Values estimated by a neural network for known or invented materials (not first-principles results)

Compound	Functional	Remark	Work of separation [J/m²]
bilayer NbPt2Te2	ML-r2SCAN+rVV10	this method failed a lab check	0.401